Estimated by a model fitted to DFT

Calculations on Ag on Hf's site next to P on Hf's site in HfO2 [Pca21] with estimated HSE06 yield an energy released by the reaction Ag_Hf(-3) + P_Hf(-1) → Ag_Hf–P_Hf(-4) of 0.2 eV.

Calculations on Si substituting O and migrating via a O vacancy carrying total charge 0 in Al2O3 (θ-phase) with ML-estimated r2SCAN yield a migration barrier of 3.32 eV.

Calculations on a complex of a tungsten atom occupying a zirconium site and yttrium on the zirconium site in monoclinic ZrO2 with surrogate HSE06 yield a binding energy (positive if they attract) (W_Zr(-1) + Y_Zr(-1) → W_Zr–Y_Zr(-2)) of -0.12 eV.

Calculations on a complex of nitrogen replacing a silicon atom and tantalum replacing a carbon atom in 4H-SiC with estimated HSE06 (remark: shallow levels aren't counted) yield a transition level above valence band (-1/-2) of 3.06 eV.

With surrogate HSE06, we obtain for the nearest-neighbour pair of a single Hf atom replacing Al and Cl at a site normally held by N in wurtzite AlN [P63mc] a fixed-charge binding energy for Cl_N(+2) + Hf_Al(+1) → Cl_N–Hf_Al(+3) of -1.23 eV.

With ML-estimated HSE06, we obtain for a single Te atom replacing O next to the Si vacancy in α-quartz SiO2 a binding energy (positive if they attract) (Fermi level at mid-gap) of 8.18 eV.

Calculations on a nearest-neighbor pair of tungsten in place of one lanthanum atom and a rhenium atom occupying an aluminum site in rhombohedral LaAlO3 with ML-predicted HSE06 (remark: shallow levels aren't counted) yield a +7/+6 transition level relative to the CBM (downward) of 3.81 eV.

With ML-predicted HSE06, we obtain for the H_C-Fe_i pair in diamond (C) a complex binding energy for total charge 0 of 3.86 eV.

With ML-predicted HSE06, we obtain for Be on Ga's site next to Si on As's site in In0.5Ga0.5As, with In and Ga in alternate (001) planes (the real alloy is mostly random) (remark: shallow levels aren't counted) an energy of the 0/-1 transition above the valence band top of 0.16 eV.